ZnSrCuO4 (space group Cmcm) was studied in ML-r²SCAN+U, where its longitudinal sound speed equals 5.98 km/s.
Within ML-r²SCAN+rVV10 shifted to the HSE06 gap, CuH2C10O4F12 (space group P-1, triclinic) is found to have a birefringence at long wavelengths of 0.217.
Within ML-r²SCAN+rVV10, MnVTe3 (space group P21/m) is found to have a states at Fermi level of 0.368 per eV per atom.
Al3Cu6PdLa2 (space group P2/m, monoclinic) was studied in ML-DFT (r2SCAN), where its interband ε2 (5 eV) equals 7.81.
Within ML-DFT (r2SCAN), Al2AuNi3 (space group P4/mmm, tetragonal) is found to have an interband ε2 (5 eV) of 8.08.
Within ML-r²SCAN+rVV10, CuGa6Mg3Li2 (space group R3, rhombohedral) is found to have a states at Fermi level of 0.275 per eV per atom.
Within ML-DFT (r2SCAN), gallium niobate (space group Cmmm, orthorhombic) is found to have a distance to the next conduction band of 1.86 eV.
Au2PtGa6Y2Cs4 (space group P6/mmm, hexagonal) was studied in ML-DFT (r2SCAN), where its states at Fermi level equals 0.420 per eV per atom.